Surrogate-model predictions

ML-r2SCAN run on ZnTe (F-43m), Sn migration by the vacancy mechanism, zinc-blende, on Zn's site, paired with a vacancy of Zn, charge 0 finished: diffusion barrier = 1.54 eV